Surrogate-model predictions

At the ML-predicted r2SCAN level, migration of interstitial C in AlN (P63mc) (wurtzite, charge 0) shows a kinetic barrier to long-range diffusion of 1.84 eV.